Compound, Space group, Case, Theory, Remark, Result
Zr20Cd3SiSe16, I4/m, -, ML-DFT-r2SCAN, -, ħω_p 2.22 eV
CsCdMnCl5, C2/c, -, ML-r2SCAN+U+rVV10, -, hole eff. mass 4.1 m_0
Zr2CN, P4/mmm, "neutral N vacancy, N-rich", ML-DFT-r2SCAN, -, defect formation energy 3.51 eV
"crystalline Nb3W deposited on HfO2, with 2 interfacial O atoms per nm²", -, -, ML-DFT-r2SCAN, a learned potential made the glass, unrelaxed W_sep 3.21 J m⁻²
FrCs3Yb2Cl8, P4/nmm, -, ML-r2SCAN+rVV10, -, me* 0.43 m_0
Ba6Zn5Al, Cmmm, -, ML-DFT-r2SCAN, -, formation energy -0.15 eV per atom
CsHgF4, C2/c, -, ML-DFT-r2SCAN, -, high-frequency dielectric constant ε∞ 2.86
monolayer GeS on 1T-TaS2, -, -, ML-r2SCAN+rVV10 with HSE06 band edges, this method failed a lab check, electron injection barrier 1.94 eV
amorphous Ge39Ta31Sr30 oxynitride with 12% N, -, -, ML-DFT-r2SCAN, a learned potential made the glass, formation energy per atom (ΔEf) -2.53 eV per atom
Ti25Ni2Rh3, R3m, -, ML-DFT-r2SCAN, -, estimated band gap 0.00 eV
Ba3CrSe5, P63/mcm, -, ML-r2SCAN+rVV10, -, bulk modulus B0 44.4 GPa
RbBaPS4(011), Pnma, -, ML-DFT-r2SCAN, -, ionisation energy 4.79 eV
PtSnCl6(11-20), R-3, -, ML-r2SCAN+rVV10, -, surface energy per unit area 0.18 J m⁻²
RbF(100) grown on MgSiN2(010), -, -, ML-r2SCAN+rVV10 with HSE06 band edges, -, valence band offset of RbF with respect to MgSiN2 -3.81 eV
"junction between Zn0.4375Cd0.5625Se and Zn0.25Mg0.75Se, (001) orientation, at the in-plane lattice constant of InP", -, -, ML-HSE06+SOC, this method failed a lab check, conduction band offset of Zn0.25Mg0.75Se with respect to Zn0.4375Cd0.5625Se 0.82 eV
a-W0.61Mg0.2Nb0.19O2.505, -, -, ML-r2SCAN with HSE06's shift, a learned potential made the glass; this method failed a lab check, estimated Tauc band gap 4.20 eV
MgAl5Zn2Pd3Au, Fm-3m, -, ML-DFT-r2SCAN, -, estimated band gap 0.00 eV
I4/mmm Pt2Si(100) on Cmcm YBO3(100), -, -, ML-r2SCAN+rVV10 with HSE06 band edges, this method failed a lab check, electron injection barrier 3.75 eV
Na2GeO2(011), P-1, -, ML-r2SCAN+rVV10, -, ionisation energy 3.71 eV
WO(P2O7), C2/m, Sb-for-W substitution (SbW), ML-r2SCAN+rVV10 with HSE06 band edges, further charges may be stable, E(0/-1) - E_VBM 2.03 eV
IrTe2 contact to single-layer SnS, -, -, ML-r2SCAN+rVV10, -, unrelaxed work of adhesion 0.39 J m⁻²
MgZnSeS, R3m, -, ML-r2SCAN+rVV10, -, bulk modulus B0 63 GPa
Ti4AuIn3, P4/mmm, -, ML-DFT-r2SCAN, -, bulk modulus B0 110 GPa
PbGeSe2(001), Pmc21, -, ML-DFT-r2SCAN, -, ionisation energy 4.74 eV
a-Ge0.06Sb0.1Te0.33Se0.51, -, -, ML-DFT-HSE06, a learned potential made the glass, estimated electronic gap not counting tail states 1.51 eV
SiSeS, Cmmm, "F-for-S substitution (FS), in the growth that favours it most", ML-r2SCAN+rVV10 with HSE06 band edges, further charges may be stable, formation energy ΔEf with the Fermi level at the center of the bandgap 1.71 eV
Na7I8, C2/m, -, ML-r2SCAN+D4, without LO-TO splitting, top zone-centre optical mode 176 cm⁻¹
SrZnOSe, Pnma, -, ML-DFT-r2SCAN, -, modulus of elasticity in shear 29.6 GPa
Rb3AlAs2, Ibam, -, ML-r2SCAN+rVV10, -, "average lattice thermal conductivity κL at 300 K without isotope scattering (Boltzmann transport equation, r2SCAN) 0.89 W/(m K)"
a-As0.12Sb0.44Se0.24S0.2, -, -, ML-r2SCAN+rVV10, a learned potential made the glass, density ρ 5.01 g/cm³
Ag2TaSbO6, C2/m, -, ML-r2SCAN+rVV10, -, formation energy -1.71 eV per atom
SmMoO4Br, C2/m, -, ML-DFT-r2SCAN, -, "average lattice thermal conductivity κL at 300 K without isotope scattering (Boltzmann transport equation, r2SCAN) 1.40 W/(m K)"